Surrogate-model predictions

We ran ML-HSE06 on the 1NN complex of the W-on-Ga substitution with H at an interstitial site in wurtzite GaN and found that its binding energy (positive if they attract) (W_Ga(+1) + H_i(-1) → W_Ga–H_i(0)) is 1.39 eV.
When a nearest-neighbor pair of interstitial H and substitutional Fe on the Al sublattice in alpha-Al2O3 (space group R-3c) is calculated with ML-HSE06, the energy gain upon Fe_Al(0) + H_i(+1) → Fe_Al–H_i(+1) is 0.2 eV.
When the 1NN complex of Zr on the Ga sublattice with Sr on the In sublattice in crystalline InGaZnO4, with Ga and Zn ordered in rows is calculated with ML-predicted HSE06, the charge-neutral pair binding energy is 2.92 eV.
When a C_O substitution paired with indium replacing a zirconium atom in monoclinic ZrO2 is calculated with surrogate HSE06, the binding energy (positive if they attract) (C_O(+4) + In_Zr(-1) → C_O–In_Zr(+3)) is 1.57 eV.
We ran ML-HSE06 on a single Li atom replacing Hf in the first coordination shell of C substituting for Zr in Hf0.5Zr0.5O2 in hafnia's polar orthorhombic form, with Hf and Zr in alternate (001) planes and found that its binding energy (attraction positive) for C_Zr(+2) + Li_Hf(0) → C_Zr–Li_Hf(+2) is 1.6 eV.
We ran estimated HSE06 on Cd substituting for Al as a nearest neighbour of In at a site normally held by Al in 2H-AlN and found that its energy released by the reaction Cd_Al(+1) + In_Al(0) → Cd_Al–In_Al(+1) is 0 eV.
When Re in place of one Ge atom beside an In atom occupying a Si site in zinc-blende SiGe (an ordered alloy) is calculated with ML-predicted HSE06, the charge-conserving binding energy for In_Si(-1) + Re_Ge(+2) → In_Si–Re_Ge(+1) is 1.04 eV.
We ran ML-HSE06 on Cr at an interstitial site with C occupying one O site as its nearest neighbour in wurtzite ZnO (space group P63mc) and found that its binding energy of the neutral pair is 2.1 eV.
When the nearest-neighbour pair of a single Cr interstitial and substitutional Lu on the Hf site in monoclinic HfO2 is calculated with ML-predicted HSE06, the charge-conserving binding energy for Lu_Hf(-1) + Cr_i(-2) → Lu_Hf–Cr_i(-3) is -0.22 eV.
We ran ML-estimated HSE06 on P at a Cu site paired with interstitial Cl in Cu2O (space group Pn-3m) and found that its binding energy evaluated at the valence band's top is 0.08 eV.
We ran estimated HSE06 on substitutional W on the Ti site in the first coordination shell of Mg substituting for Ti in anatase TiO2 and found that its binding energy, neutral complex from neutral partners is 5.03 eV.
We ran surrogate HSE06 on the nearest-neighbour pair of Ag at a site normally held by Si and the Na interstitial in silicon and found that its fixed-charge binding energy (q = -1) is 1.13 eV.
When vanadium on the C site complexed with Ti on the Si site in 4H-silicon carbide is calculated with ML-hybrid DFT (HSE06), the complex binding energy (isolated defects minus complex) for neutral defects is 0.76 eV.
We ran ML-HSE06 on Ti on the In sublattice next to the Re_In substitutional defect in cubic In2O3 and found that its binding energy of the +5 complex is -1.05 eV.
When a complex of a C interstitial and a Cr atom at an interstitial site in C (space group Fd-3m) is calculated with ML-estimated HSE06, the binding energy (positive if they attract) (between neutral defects) is 5.87 eV.
We ran estimated HSE06 on the nearest-neighbour pair of Na at a site normally held by In and Li occupying one Ga site in CuAu-I ordered InGaAs2 (space group P-4m2) (an ordered alloy) and found that its stabilization energy of the pair in Li_Ga(0) + Na_In(0) → Li_Ga–Na_In(0) is 0.68 eV.
When a single Ga vacancy as a nearest neighbour of an extra Li atom between lattice sites in β-Ga2O3 is calculated with surrogate HSE06, the association energy for v_Ga(0) + Li_i(+1) → v_Ga–Li_i(+1) is 1.5 eV.
When C on the Si sublattice immediately neighbouring substitutional Si on the O site in low quartz (SiO2) is calculated with estimated HSE06, the binding energy (positive if they attract) (between neutral defects) is 3.23 eV.
When the Be_Ga-F_i pair in zinc-blende GaP (space group F-43m) is calculated with ML-estimated HSE06, the binding energy (positive if they attract) (Be_Ga(-1) + F_i(+1) → Be_Ga–F_i(0)) is 1.01 eV.
When the Mg vacancy as a nearest neighbour of one F atom in an interstitial position in B1 MgO is calculated with ML-estimated HSE06, the binding energy for E_F pinned at mid-gap is -0.46 eV.
When a complex of Na on the Si sublattice and La on the Si sublattice at nearest-neighbour separation in orthorhombic Si2N2O is calculated with ML-HSE06, the pair binding energy at total charge +2 is 1.41 eV.
When Si at a site normally held by Zn and Hf at a site normally held by Zn on neighbouring sites in cubic ZnTe is calculated with ML-estimated HSE06, the binding energy (positive if they attract) (between neutral defects) is 0.48 eV.
We ran surrogate HSE06 on a single Ag atom replacing In paired with H at an interstitial site at nearest-neighbour distance in zinc-blende InP (space group F-43m) and found that its energy gain upon Ag_In(-2) + H_i(+1) → Ag_In–H_i(-1) is 1.33 eV.
When a nearest-neighbor pair of Mg at an Al site and Ba substituting for Al in rhombohedral LaAlO3 is calculated with surrogate HSE06, the binding energy (positive if they attract) (between neutral defects) is 1.17 eV.
We ran ML-predicted HSE06 on Zr on Al's site next to a vacancy of Al in zinc-blende AlAs and found that its fixed-charge binding energy (q = -1) is 1.08 eV.
We ran ML-estimated HSE06 on a Cl_i interstitial beside Br on the O site in α-quartz GeO2 and found that its reaction energy gain for Br_O(+1) + Cl_i(-1) → Br_O–Cl_i(0) is 1.52 eV.
We ran estimated DFT-HSE06 on a defect pair of a vanadium interstitial defect and Sn-site Ti in rutile tin dioxide and found that its binding energy (positive if they attract) (between neutral defects) is 0.44 eV.
We ran ML-HSE06 on one H atom in an interstitial position immediately neighbouring the Cu interstitial in zinc-blende ZnS and found that its charge-neutral pair binding energy is 2.58 eV.